Surrogate-model predictions (not calculations):

Q: What does ML-DFT-r2SCAN give for the (20-1) monoclinic Sr2Mg3ZnP4 surface in C2/m?
A: The surface energy is 0.6 J m⁻².

Task: estimate the ML-DFT-r2SCAN result for the (001) monoclinic CaBe2Se3 surface in Cc.
Answer: surface energy 0.4 J m⁻²

Task: estimate the ML-DFT-r2SCAN result for Mg2Pt5Ge in Pbam.
Answer: ωp 2.6 eV

Q: What does ML-DFT-r2SCAN give for monoclinic Ti9BeV3Ru7Pt2 in Cm?
A: The incompressibility is 216 GPa.

Q: What does an ML model of an optimally tuned hybrid with spin-orbit coupling give for RbK2TlBr6 in R3?
A: The predicted energy band gap is 4.3 eV.

Task: estimate the ML-r2SCAN+rVV10 result for amorphous silicon boron phosphorus oxide (B/(Si+B+P) = 0.16, P/(Si+B+P) = 0.11) (remark: a learned potential made the glass).
Answer: mass density ρm 2.2 g/cc

Q: What does ML-DFT-r2SCAN give for triclinic Sc3Ir4Si4 in P1?
A: The electrical resistivity at 300 K is 125 μΩ cm.

Task: estimate the ML-r2SCAN+rVV10 result for monolayer PdS2/ZrSiTe.
Answer: unrelaxed separation energy per unit area 0.3 J m⁻²

Q: What does ML-DFT-r2SCAN give for tetragonal Al4InGaMo3 in I-4?
A: The predicted energy band gap is 0.0 eV.

Task: estimate the ML-DFT-r2SCAN result for the (310) surface of ScIn in Pm-3m.
Answer: workfunction 3.6 eV

Q: What does ML-DFT-r2SCAN give for monoclinic CsRb2Ho(VO4)2 in P2_1/c (remark: without LO-TO splitting)?
A: The highest-frequency Γ mode without LO–TO splitting is 950 cm-1.

Q: What does ML-r2SCAN+rVV10 give for the (10-14) surface of In2Ta3Te6 in R-3c?
A: The surface energy is 0.4 J m⁻².

Q: What does ML-DFT-r2SCAN give for the (001) monoclinic Pd13Ag2 surface in C2/m?
A: The workfunction is 4.8 eV.

Task: estimate the ML-DFT-r2SCAN result for hexagonal LuInO3 in P6_3cm (remark: without LO-TO splitting).
Answer: highest-frequency Γ mode without LO–TO splitting 652 cm-1

Task: estimate the ML-DFT-r2SCAN result for the (100) surface plane of orthorhombic GaP (gallium monophosphide) in Pnn2.
Answer: energy of adsorption of COOH (r²SCAN meta-GGA) -0.2 eV

Task: estimate the ML-DFT-r2SCAN result for the a-SiO2/a-HfO2 interface with Sn–Ca oxide interlayer (cation ratio 75:25) (remark: a learned potential made the glass; this method failed a lab check; the HfO2 is largely crystalline).
Answer: ΔVth -0.25 V

Q: What does ML-DFT-r2SCAN give for SrLaNi2Si2 in P4mm?
A: The ωp is 3.5 eV.

Task: estimate the ML-DFT-r2SCAN result for SiO2 with a Ni3Mo overlayer (remark: a learned potential made the glass; this method failed a lab check).
Answer: WF_eff 4.4 eV

Q: What does ML-r2SCAN+rVV10 give for the (100) cubic Ag2HgGeTe4 surface in P4_332?
A: The workfunction is 5.0 eV.

Q: What does ML-DFT-r2SCAN give for HfO2 with a crystalline Ir3Ni overlayer (remark: a learned potential made the glass; this method failed a lab check)?
A: The WF_eff is 4.9 eV.

Q: What does ML-r2SCAN+rVV10 with HSE06 band edges give for the interface between Sn(100) and YTaO4(−111)?
A: The n-SBH is 1.6 eV.

Task: estimate the ML-DFT-r2SCAN result for YAu on Ge(110).
Answer: energy per unit interface area -0.2 J m⁻²

Task: estimate the ML-DFT-r2SCAN result for amorphous SiO2/HfO2 with an oxide layer of 50% Ce and 50% V (remark: a learned potential made the glass; this method failed a lab check; the HfO2 is largely crystalline).
Answer: ΔVth -0.44 V

Q: What does ML-r2SCAN with HSE06 band edges give for a ZrB2 contact on O-terminated diamond(100) (remark: this method failed a lab check)?
A: The n-SBH is 3.6 eV.